Estimates from a network trained on simulations for known or invented materials (not calculations)

Formula & Symmetry & Functional & Remark & Result \\
\hline
NiPtF$_{6}$(0001) slab & R$\bar{3}$ & ML-r2SCAN & - & surface formation energy 0.83 J/m^2 \\
rubidium oxide (111)/sodium nitrate (11$\bar{2}$0) heterojunction & - & ML-r²SCAN+rVV10 with HSE06 band edges & - & hole barrier from Rb$_{2}$O into NaNO$_{3}$ 4.16 eV \\
1L-WSi$_{2}$N$_{4}$ in contact with tantalum disulfide & - & ML-r²SCAN+rVV10 & - & work of separation without relaxation 0.33 J/m^2 \\
amorphous W63Ba26Y11 oxynitride with 40% N & - & ML-r²SCAN+rVV10 & a learned potential made the glass & mass density ρ$_{m}$ 6.85 g cm⁻³ \\
sodium (110) on triclinic HZO (001) [baddeleyite (001)] & - & ML-r²SCAN+rVV10 & this method failed a lab check & work of separation 0.86 J/m^2 \\
TmVCu2O4 & Cm & ML-r2SCAN & - & optical permittivity ε$_{opt}$ 6.97 \\
Pd$_{4}$Pt$_{2}$Au$_{3}$(100) slab & C2/m & ML-r2SCAN & - & surface formation energy 1.50 J/m^2 \\
potassium tantalate/Ba$_{0.5}$Ca$_{0.5}$TiO$_{3}$ heterojunction grown on YLuO$_{3}$(001) & - & an ML model of a dielectric-dependent hybrid + spin-orbit coupling & this method failed a lab check & electron barrier from KTaO$_{3}$ into Ba$_{0.5}$Ca$_{0.5}$TiO$_{3}$ -0.17 eV \\